1. amorphous W69B13H10O8 at 2.272 g/cm³: ML-r2SCAN+rVV10 (remark: a learned potential made the glass) Young's modulus 254 GPa
2. interface between ScRu and GaN(10-10): ML-DFT (r2SCAN) interface energy 0.18 J/m²